Approximate values from a learned model for possibly hypothetical materials (not first-principles results)

When the (3 1 2) face of Ge2SiSe6 (I-42d, No. 122) (from the bulk band edges) is calculated with ML-r2SCAN+rVV10, the E_vac − E_VBM is 6.12 eV. When the (3 1 0) face of Na4Hf2ZnPb2O9 (Cmc2_1, No. 36) (from the bulk band edges) is calculated with ML-r2SCAN, the E_vac − E_VBM is 4.78 eV. When the (101) surface of YCuS2 (P-421m) (from the bulk band edges) is calculated with ML-r2SCAN, the E_vac − E_VBM is 5.27 eV. We ran ML-r2SCAN on the (101) surface of Pt8CrO4(SO4)7 (P-4) (from the bulk band edges) and found that its E_vac − E_VBM is 6.40 eV. We ran ML-r2SCAN on the (1 0 3) face of barium bismuth oxide Ba3Bi2O6 (I4/mmm, No. 139) (from the bulk band edges) and found that its E_vac − E_VBM is 2.77 eV. When the (0001) face of cadmium hafnium fluoride CdHfF6 (R-3, No. 148) (from the bulk band edges) is calculated with ML-r2SCAN, the E_vac − E_VBM is 10.40 eV. We ran ML-HSE06 on the (1 0 -2) face of Ca2OCl2 (P2_1, No. 4) (from the bulk band edges) and found that its E_vac − E_VBM is 6.81 eV. We ran ML-HSE06 on the (11-20) face of Ba5SnGeP6 (P3m1, No. 156) (from the bulk band edges) and found that its E_vac − E_VBM is 2.61 eV.